Estimated by a model fitted to DFT

hexagonal PdTe(10-10) on top of trigonal PtSe2(0001)
functional: surrogate r2SCAN+rVV10
interfacial work of separation: 0.36 J m-2

tetragonal Co2B(110) on top of hexagonal PrBr3(11-20)
functional: surrogate r2SCAN+rVV10
remark: this method failed a lab check: work of separation
interfacial work of separation: 0.85 J m-2

tetragonal Ti2N(110) on top of Ruddlesden-Popper Ba2ZrS4(001)
functional: surrogate r2SCAN+rVV10
remark: this method failed a lab check: work of separation
interfacial work of separation: 1.62 J m-2

La(001) on Ta2C(0001) (anti-CdI2 structure)
functional: surrogate r2SCAN+rVV10
remark: this method has passed no lab check, and failed one on pairs that react
interfacial work of separation: 2.95 J m-2

orthorhombic Ag2BaSnS4(010) on top of M'-GdTaO4(010)
functional: surrogate r2SCAN+rVV10
interfacial work of separation: 0.52 J m-2

hexagonal ZrNi3(10-10) on top of perovskite KMgH3(110)
functional: surrogate r2SCAN+rVV10
remark: this method failed a lab check: work of separation
interfacial work of separation: 1.88 J m-2

cubic ZrIr3(110) on top of Cu3Au-type PaIr3(100)
functional: surrogate r2SCAN+rVV10
interfacial work of separation: 5.2 J m-2

Pm-3m HfRu(111) on Fm-3m CaS(100)
functional: surrogate r2SCAN+rVV10
remark: this method failed a lab check: work of separation
interfacial work of separation: 1.67 J m-2

α-Ga(001) on top of rhombohedral Sr2NI(11-20)
functional: surrogate r2SCAN+rVV10
remark: this method failed a lab check: work of separation
interfacial work of separation: 1.1 J m-2

P4/mmm CoPt(001) on Cmc21 Ca3Ti2O7(100)
functional: surrogate r2SCAN+rVV10
remark: this method failed a lab check: work of separation
interfacial work of separation: 1.09 J m-2

L21 Co2FeGa(100) on top of orthorhombic PbZrO3(001)
functional: surrogate r2SCAN+rVV10
remark: this method failed a lab check: work of separation
interfacial work of separation: 2.28 J m-2

P43212 ZnP2(001) on R-3m BaGeF6(10-10)
functional: surrogate r2SCAN+rVV10
interfacial work of separation: 0.4 J m-2

cubic NiMnSb(111) on top of trigonal SiO2(10-10)
functional: surrogate r2SCAN+rVV10
remark: this method failed a lab check: work of separation
interfacial work of separation: 2.57 J m-2

fcc Pd(111) on top of cubic BaSnO3(100)
functional: surrogate r2SCAN+rVV10
remark: this method failed a lab check: work of separation
interfacial work of separation: 1.83 J m-2

anti-ThCr2Si2-type La2BiO2(101) on top of cubic BN(100)
functional: surrogate r2SCAN+rVV10
remark: this method failed a lab check: work of separation
interfacial work of separation: 1.7 J m-2

β′-NbRu(101) on top of rhombohedral CuInO2(01-12)
functional: surrogate r2SCAN+rVV10
remark: this method failed a lab check: work of separation
interfacial work of separation: 2.41 J m-2

monoclinic TaSe3(10-1) on top of trigonal BaZnO2(10-10)
functional: surrogate r2SCAN+rVV10
remark: this method failed a lab check: work of separation
interfacial work of separation: 0.41 J m-2

rhombohedral CaCN2(01-12) on top of α-CdP2(100)
functional: surrogate r2SCAN+rVV10
interfacial work of separation: 0.73 J m-2

Au(111) on Zr-ended SrZrO3(101) (orthorhombic perovskite structure)
functional: surrogate r2SCAN+rVV10
remark: this method failed a lab check: a work of adhesion's change between two substrates
interfacial work of separation: 1 J m-2

C2/m Nb2Se(001) on P63/mmc AuSn(10-11)
functional: surrogate r2SCAN+rVV10
interfacial work of separation: 1.08 J m-2

cubic Si(110) on top of rhombohedral RbSmSe2(10-14)
functional: surrogate r2SCAN+rVV10
interfacial work of separation: 0.76 J m-2

cubic LuRh2(111) on top of rhombohedral PdCoO2(0001)
functional: surrogate r2SCAN+rVV10
interfacial work of separation: 4.77 J m-2

α-Pt2Si(112) on top of tetragonal Ti5Se4(100)
functional: surrogate r2SCAN+rVV10
interfacial work of separation: 1.21 J m-2

monoclinic TaSb2(10-1) on top of cubic ThN(100)
functional: surrogate r2SCAN+rVV10
interfacial work of separation: 1.68 J m-2

orthorhombic Pd7Se4(010) on top of orthorhombic Cu3Ge(100)
functional: surrogate r2SCAN+rVV10
interfacial work of separation: 2.23 J m-2

Ta(110)/Si2N2O(110) interface
functional: surrogate r2SCAN+rVV10
remark: this method failed its lab check
interfacial work of separation: 2.64 J m-2

rhombohedral Ni3S2(01-12) on top of cubic Rb2Se(111)
functional: surrogate r2SCAN+rVV10
remark: this method failed a lab check: work of separation
interfacial work of separation: 0.76 J m-2

P6/mmm BaAg5(11-21) on R-3 BaSnF6(10-10)
functional: surrogate r2SCAN+rVV10
remark: this method failed a lab check: work of separation
interfacial work of separation: 0.57 J m-2

hexagonal Ti2GaC(0001) on top of rock-salt GdSb(100)
functional: surrogate r2SCAN+rVV10
interfacial work of separation: 2.99 J m-2

bcc Na(110) on top of rhombohedral Sb(0001)
functional: surrogate r2SCAN+rVV10
interfacial work of separation: 0.69 J m-2

Pnma YAlO3(100) on P21/m HfSe3(10-1)
functional: surrogate r2SCAN+rVV10
interfacial work of separation: 0.99 J m-2

hexagonal WN(0001) on top of tetragonal MoO2(101)
functional: surrogate r2SCAN+rVV10
interfacial work of separation: 3.72 J m-2